Every entry in this file is a machine-learned estimate of what the listed functional would return, not a calculated or measured result. Some random noise has been added.

In estimated hybrid DFT (HSE06), the complex binding energy (neutral pair from neutral constituents, isolated defects minus complex) associated with vanadium on Ge's site next to interstitial Au in diamond-cubic Ge (Fd-3m) is 2.2 eV.
According to estimated hybrid DFT (HSE06), the neutral-interstitial binding energy for a single Mn interstitial attached to a cluster of one Zn substituted next to a vacancy in diamond cubic elemental silicon (Fd3̄m, #227) equals about 2.2 eV.
If you need the complex binding energy (neutral defects, positive if bound) for interstitial Hf next to interstitial W in diamond cubic Si (Fd-3m), estimated hybrid DFT (HSE06) gives 0.9 eV.
The estimated hybrid DFT (HSE06) prediction for the pairing energy for neutral pair from neutral constituents (energy cost of separating the pair) of the Sb_Ge–Si_Ge complex in diamond-cubic germanium is 0.22 eV.
Note that the estimated hybrid DFT (HSE06) capture energy (drop in energy on adding one neutral interstitial to the neutral cluster) for a vacant site bordered by three In in substitutional positions in diamond cubic Si after capturing a single vanadium interstitial is 1.55 eV.
Checked the estimated hybrid DFT (HSE06) complex binding energy (neutral pair from neutral constituents, positive means attraction) for Ni on Ge's site next to Ru on Ge's site in zinc-blende SiGe (F-43m, an ordered alloy) and got about -0.10 eV.
In estimated hybrid DFT (HSE06), the binding energy (positive if they attract) (between neutral defects) associated with the carbon–indium complex (CGe–InSi) in zinc-blende SiGe (ordered alloy) is 0.9 eV.
For the E_b (positive if bound) for neutral pair from neutral constituents of a pair made of C on a lattice site and O on a lattice site (CGe–OGe) in diamond-cubic Ge (Fd-3m, #227), estimated hybrid DFT (HSE06) yields 0.1 eV.
Checked the estimated hybrid DFT (HSE06) trapping energy (energy released when the neutral cluster binds one more neutral interstitial) for the Se3V cluster in Ge after capturing the Na_i defect and got about 2.0 eV.
